Surrogate-model predictions

zinc-blende InP, +4 state of the C interstitial by ML-predicted r2SCAN -> energy barrier for diffusion (excluding formation) 1.77 eV
diamond (C), substitutional Ge on the C site and Pd at a site normally held by C on neighbouring sites by estimated HSE06 (remark: shallow levels aren't counted) -> transition level above valence band (+1/0) 1.48 eV